Source of all values: a machine-learned model estimating the named method's output, not calculations or measurements. Some random noise has been added.

Method: estimated r2SCAN; property: relaxed adhesion energy (work per area to split the interface, minimized over which surface keeps the impurity); structure: TiN(001) on lithium niobate-type LiTaO3(11-20) with 6.2e14 O atoms per square centimetre where the two meet (remark: not checked against measurements); value: 1.8 J/m2.
For the neutral-state binding energy of the Sb_Al substitutional defect and one Ti atom in an interstitial position side by side in α-Al2O3, estimated HSE06 yields about 1.30 eV.
The entry for the Fe interstitial as a nearest neighbour of interstitial Fe in zinc-blende GaP records the estimated HSE06 neutral complex binding energy as 1.70 eV.
The estimated r2SCAN result for the segregation energy (dopant energy at the best interface site minus that inside the semiconductor) of an interface between Os (hcp) and Si(111) containing the Pt_i defect (remark: an idealized interface) is -1.03 eV.
With exchange and correlation described by estimated r2SCAN, the relaxed work of separation (cost per unit area of detaching the film, with the impurity on the more favourable face) for Pd(001) on ZrO2(110) (polar orthorhombic hafnia structure) with 9.0e14 O atoms per square centimetre trapped beneath the film (remark: not checked against measurements) is 0.91 J/m².
Estimated HSE06 puts the binding energy for the Sc_Mo substitutional defect paired with an adsorbed Ta atom at nearest-neighbour distance in monolayer MoSe2 (remark: all defects neutral) at 1.6 eV.
The total binding energy (neutral cluster relative to all its separate neutral parts, positive if bound) for a single P2Zn2V defect in Ge, according to estimated HSE06, is 4.8 eV.
Modelling a single Cd atom replacing Si as a nearest neighbour of the B interstitial in Si (remark: all defects neutral) with estimated HSE06, one finds that the binding energy is 2.4 eV.
The cluster binding energy (isolated neutral vacancy and dopants minus the neutral cluster) for the dopant-decorated vacancy C2B2V in Si, according to estimated HSE06, is about 2.2 eV.
The estimated r2SCAN functional places the work of separation (relaxed, with the impurity staying on whichever surface gives the lower energy) for the Au(001)/Ru-ended RuSi(111) (caesium chloride structure) boundary decorated with O at 6.8 atoms per nm² (remark: not checked against measurements) at 0.4 J/m2.
What does estimated HSE06 give for the pair stabilization energy (energy saved by combining two neutral defects into a neutral complex) of Al occupying one Ge site as a nearest neighbour of Cr occupying one Ge site in Ge (Fd-3m)? about -0.2 eV.
We consider one Te atom in place of a host O atom immediately neighbouring a single Ag interstitial in Al2O3 (C2/m), for which the estimated HSE06 pair binding energy (energy of the isolated neutral defects minus that of the neutral pair) is -0.1 eV.
In estimated r2SCAN, the interface segregation energy (lowest-energy interface site minus semiconductor bulk site) associated with the Co/SiGe(110) heterointerface hosting one Fe atom in an interstitial position (remark: an idealized interface) is about -2.6 eV.
Estimated r2SCAN | the Au(001)/rutile-type IrO2(100) junction incorporating P at a coverage of 1 ML (remark: not checked against measurements) | impurity-modified work of separation | 0.94 J/m2
System: a defect pair in germanium with the Bi_Ge substitutional defect next to the Cr_Ge substitutional defect; functional: estimated HSE06; pair dissociation energy (energy needed to split the neutral pair into isolated neutral defects): 1.2 eV.
In the estimated HSE06 description of a vacant Sb site with an extra N atom between lattice sites as its nearest neighbour in GaSb (remark: all defects neutral), the pair binding energy is 3.1 eV.
The estimated HSE06 pair binding energy (neutral charge states, negative if unbound) for a defect pair in Al2O3 (C2/m) with the O vacancy next to one Au atom in place of a host Al atom is about 5.25 eV.
